Estimates from a network trained on simulations for materials that may not exist

ML-r2SCANh run on MgZn2S3 (Cmc2_1, no. 36) finished: high-frequency dielectric constant = 4.60
ML-HSE06, on the structure from r2SCAN run on ZnCaO2 (R-3m, no. 166) finished: ion-clamped dielectric constant from the HSE06 hybrid functional = 3.49
ML-r2SCAN+U and HSE06 run on TiNi6Ge3O14 (P-1, no. 2) finished: high-frequency dielectric constant = 4.20
ML-HSE06 run on CaAgScSe3 (P2_1/m, no. 11) finished: high-frequency dielectric constant = 7.27
ML-r2SCAN run on BaSrLa2Al2O8 (P-3m1, no. 164) finished: ion-clamped dielectric constant (r²SCAN) = 3.76
ML-HSE06 run on Ca3MgO4 (Pmmm, no. 47) finished: high-frequency dielectric constant = 3.33
ML-r2SCAN run on C-type Lu2Si2O7 finished: ion-clamped dielectric constant (r²SCAN) = 3.11
ML-HSE06 run on LaO2 (R-3m, no. 166) finished: high-frequency dielectric constant = 3.95